Estimates for ideal, clean interfaces

{"formula": "tetragonal PdHg(110) on a tetragonal Cr5B3(112) substrate", "xc": "ML-estimated r2SCAN+rVV10", "ideal work of separation (W_sep) [J m-2]": 2.91}
{"formula": "berlinite-type GaPO4(01−12) covered by CuPd(110)", "xc": "ML-estimated r2SCAN+rVV10", "remark": "this method failed a lab check: a work of adhesion's change between two substrates", "separation work [J m-2]": 0.83}
{"formula": "Ia-3 Dy2O3(110) on Pnma YAlO3(100)", "xc": "ML-estimated r2SCAN+rVV10", "ideal work of separation (W_sep) [J m-2]": 2.32}
{"formula": "cubic KBr(100) on a rock-salt NaI(100) substrate", "xc": "ML-estimated r2SCAN+rVV10", "ideal work of separation (W_sep) [J m-2]": 0.36}